| compound | space group | theory | remark | estimated bandgap volume deformation potential α$_V$ [eV] |
|---|---|---|---|---|
| Na2NiVF7 | Imma | ML-r²SCAN+U | - | 0.61 |
| orthorhombic Li$_2$Y$_2$FeS$_5$ | Pnma, #62 | ML-r²SCAN+rVV10 | - | 0.89 |
| orthorhombic MgCrO$_4$ | Cmcm, #63 | ML-r2SCAN | - | 0.04 |
| In3Cr2F9 | Cmc21 | ML-r²SCAN+U+rVV10 | - | 2.08 |
| KHg(CP)2Br | Cmcm | ML-r²SCAN+rVV10 | - | 2.85 |
| orthorhombic VOF$_3$ | Aem2, #39 | ML-r²SCAN+rVV10 | - | 1.13 |
| Mg3MnTe4 | Immm | ML-r2SCAN | - | 1.64 |
| trigonal La$_3$PdSc$_5$O$_{14}$ | P321, #150 | ML-r2SCAN | - | -1.88 |
| rhombohedral CoNi$_4$O$_8$ | R$\bar{3}$m, #166 | ML-r²SCAN+U | - | 2.68 |
| BaSeO4 | Pnma | ML-r²SCAN+U | - | -2.01 |
| monoclinic Cs$_3$InS$_3$ | C2/m, #12 | ML-r²SCAN+rVV10 | - | -2.51 |
| triclinic (S$_6$H$_4$O$_2$)(S$_6$I$_2$F$_4$) | P$\bar{1}$, #2 | ML-r²SCAN+rVV10 | - | 1.28 |
| rhombohedral SrCa$_2$MoO$_6$ | R$\bar{3}$, #148 | ML-r2SCAN | - | -1.46 |
| trigonal BiFeTeO$_6$ | P$\bar{3}$1c, #163 | ML-r²SCAN+U | - | 1.69 |
| MgAg2SiSe3S | P1 | ML-r²SCAN+rVV10 | - | -2.80 |
| rhombohedral PrSeF | R$\bar{3}$c, #167 | ML-r²SCAN+rVV10 | 4f levels left out | 1.07 |